Neural-network predictions for possibly hypothetical materials.

## Zn₃MgSe₄ [Pm]
ML-r2SCAN results
zero point energy: 30.2 meV/atom

## Ag₂GeTeSe₆ [I4/mmm]
ML-r2SCAN results
zero point energy: 22.0 meV/atom

## Zn₄MgO₅ [P3m1]
ML-r2SCAN results
zero point energy: 62.6 meV/atom

## Ca₆Fr₂H₈O₃F₄ [P1]
ML-r2SCAN results
zero point energy: 103 meV/atom

## Tl₂SiSn₂P₂S₉ [P2₁]
ML-r2SCAN+rVV10 results
zero point energy: 40.5 meV/atom

## MoWCu₂Ba₄O₁₂ [P4/m]
ML-r2SCAN results
zero point energy: 55.2 meV/atom

## CaMgSiS4 [Fmm2]
ML-r2SCAN results
zero point energy: 46.2 meV/atom

## ZnTm₂Se₄ [Pnma]
ML-r2SCAN results
zero point energy: 24.3 meV/atom

## InCr₂SbSe₂ [Pmm2]
ML-r2SCAN results
zero point energy: 25.9 meV/atom

## NaInC₂N₄ [Pbcn]
ML-r2SCAN results
zero point energy: 101 meV/atom

## AgBaSF [P4/nmm]
ML-r2SCAN results
zero point energy: 27.2 meV/atom

## RhCaLiF₆ [P3̄1c]
ML-r2SCAN+U results
zero point energy: 55.1 meV/atom

## YCuSe2 [P21/c]
ML-r2SCAN+rVV10 results
zero point energy: 25.4 meV/atom

## SrV2O2F8 [P-1]
ML-r2SCAN+rVV10 results
zero point energy: 62.6 meV/atom

## Sc₂As₆Pt₃Se₁₅S₃ [C2/c]
ML-r2SCAN+rVV10 results
zero point energy: 30.1 meV/atom

## PdWZnO₄ [Imma]
ML-r2SCAN+U results
zero point energy: 63.5 meV/atom